These calculated values have been blurred a little, so none is exact

bixbyite Y2O3, H at an interstitial site paired with F substituting for O at nearest-neighbour distance by approximate HSE06 → position of the +2/0 level above the VBM 3.16 eV